Calculated results with some random noise added

A pair made of a vanadium atom occupying a Si lattice site and the C self-interstitial in 4H-SiC was studied in approximate HSE06, where its transition level above valence band (+1/0) equals 1.4 eV.
Within approximate HSE06, one W atom in place of a host Hf atom next to H at an interstitial site in monoclinic HfO2 [P21/c] is found to have a transition level above valence band (0/-1) of 4.82 eV.
Pt on Si's site in silicon was studied in approximate HSE06, where its ε(0/-1) above the valence band maximum equals 0.88 eV.
Within approximate HSE06, Li replacing a Zn atom in wurtzite ZnO [P63mc] (remark: a level of Li_Zn(0) may be missing; Li_Zn probably holds its hole too weakly here) is found to have a (0/-1) level measured from the valence band maximum of 0.34 eV.
Within approximate HSE06, the V_Se-V_Zn complex in zinc-blende ZnSe (remark: the host may rearrange around v_Se–v_Zn(+2)) is found to have an energy of the +2/+1 transition above the valence band top of 0.27 eV.
An Al vacancy paired with interstitial H in alpha-Al2O3 was studied in approximate HSE06, where its transition level for -1/-2 relative to the VBM equals 1.9 eV.
Within approximate HSE06, La occupying one Hf site and the O vacancy side by side in Hf0.5Zr0.5O2 in hafnia's polar orthorhombic form, with Hf and Zr in alternate (001) planes is found to have a -2/-3 level, VBM-referenced of 4.62 eV.
Within approximate HSE06, the first-neighbour pair formed by Ti at a site normally held by Zr and an empty Zr lattice site in monoclinic ZrO2 (remark: some electrons of Ti_Zr–v_Zr(-5) may be the host's own; Ti_Zr–v_Zr(-5) may not be converged; Ti_Zr–v_Zr can rearrange into a lower defect) is found to have a transition level above valence band (-4/-5) of 4.95 eV.
The nearest-neighbour pair of a single Be atom replacing B and Be substituting for B in h-BN was studied in approximate HSE06, where its transition level above valence band (-1/-2) equals 1.82 eV.
Within approximate HSE06, a single Se vacancy adjacent to the V_W defect in 2H-WSe2 [P63/mmc] (remark: v_Se–v_W(-3) may not be converged; the host may rearrange around v_Se–v_W(-2)) is found to have a -2/-3 charge-state transition energy above the VBM of 1.32 eV.
Within approximate HSE06, the Al_C-P_C pair in cubic diamond (C) is found to have a transition level above valence band (+1/0) of 0.91 eV.
Within approximate HSE06, Be on In's site next to C on P's site in zinc-blende InP [F-43m] is found to have a E(-1/-2) − E_VBM of 0.56 eV.